Approximate values: calculated results with some random noise added.

When the Cl<sub>O</sub>–Y<sub>Zr</sub> pair in monoclinic ZrO<sub>2</sub> (P2<sub>1</sub>/c) is treated with approximate PBE0, the transition level above valence band (0/-1) is about 5.14 eV.
Q: What is the approximate PBE0 transition level above valence band (+2/+1) for the Al<sub>Ga</sub>–F<sub>i</sub> pair in ZnGaInO<sub>4</sub> (P2/m, alloy in an ordered configuration) (remark: Al_Ga–F_i(+1) can rearrange into a lower defect; Al_Ga–F_i can rearrange into a lower defect)? A: 0.96 eV.
The transition level above valence band (+1/-1) obtained with approximate PBE0 for the Ti<sub>Hf</sub>–N<sub>i</sub> pair in m-HfO<sub>2</sub> (remark: Ti_Hf–N_i can rearrange into a lower defect) is 3.28 eV.
Entry for Ge on Al's site next to a vacancy of N in wurtzite AlN (P63mc) (remark: Ge_Al–v_N(-4) may not be converged; a lower state of Ge_Al–v_N(-3) may be missing): approximate PBE0 transition level above valence band (-3/-4) = 6.17 eV.
If you need the transition level above valence band (0/-2) for F on O's site next to Y on Zr's site in ZrSiO4 (I41/amd) (remark: the host may rearrange around F_O–Y_Zr(-2)), approximate HSE06 hybrid DFT gives about 6.05 eV.
With the approximate r2SCAN meta-GGA functional, the transition level above valence band (-1/-2) for Si on Al's site next to a vacancy of Al in α-Al2O3 (R-3c) (remark: Si_Al–v_Al can rearrange into a lower defect) works out to 0.7 eV.
If you need the transition level above valence band (+1/0) for As on C's site next to Sn on C's site in C (Fd-3m) (remark: As_C–Sn_C(+1) may not be converged; As_C–Sn_C(0) may not be converged), approximate HSE06 hybrid DFT gives about 4.6 eV.
Method: approximate HSE06 hybrid DFT; property: transition level above valence band (+1/0); structure: the N<sub>O</sub>–Si<sub>Sc</sub> pair in C-type Sc<sub>2</sub>O<sub>3</sub>; value: 1.67 eV.
The table lists the approximate PBE0 transition level above valence band (-2/-3) for the V<sub>Al</sub>–V<sub>O</sub> pair in rhombohedral AlLaO<sub>3</sub> (R-3c) as about 5.7 eV.
Evaluating the transition level above valence band (-2/-4) for the H<sub>i</sub>–N<sub>i</sub> pair in AlN (remark: H_i–N_i(-4) may not be converged) with approximate HSE06 hybrid DFT gives about 5.17 eV.
Modelling the F<sub>O</sub>–V<sub>O</sub> pair in zircon (ZrSiO<sub>4</sub>) with approximate HSE06 hybrid DFT, one finds that the transition level above valence band (+3/+1) is 4.11 eV.
Turning to F on O's site next to Si on Hf's site in HfO2 (Pca21), the approximate r2SCAN meta-GGA transition level above valence band (+1/-1) amounts to 4.3 eV.
With approximate HSE06 hybrid DFT, the transition level above valence band (0/-1) for the Fe<sub>Ga</sub>–S<sub>O</sub> pair in β-Ga<sub>2</sub>O<sub>3</sub> (C2/m) is about 3.68 eV.
The approximate r2SCAN meta-GGA functional places the transition level above valence band (-1/-2) for the O<sub>As</sub>–V<sub>Al</sub> pair in AlAs at 0.93 eV.
Method: approximate PBE0; property: transition level above valence band (0/-2); structure: the point defect Ge<sub>Si</sub> in β-Si<sub>3</sub>N<sub>4</sub> (P6<sub>3</sub>/m); value: 5.3 eV.
Approximate PBE0 puts the transition level above valence band (+2/+1) for the Sc<sub>Hf</sub>–Sr<sub>Hf</sub> pair in ZrHfO<sub>4</sub> (Pc, alloy in an ordered configuration) (remark: the host may rearrange around Sc_Hf–Sr_Hf(+2); the host may rearrange around Sc_Hf–Sr_Hf(+1)) at about 0.6 eV.
For the V<sub>Ca</sub>–V<sub>Ca</sub> pair in fluorite CaF<sub>2</sub> (remark: the host may rearrange around v_Ca–v_Ca(-1); the host may rearrange around v_Ca–v_Ca(-2)), the transition level above valence band (-1/-2) at the approximate HSE06 hybrid DFT level of theory is 2.1 eV.
